## AgBiNpTe₄ (#74)
ML-r²SCAN results
hole mass parallel to the c-axis: 0.94 m₀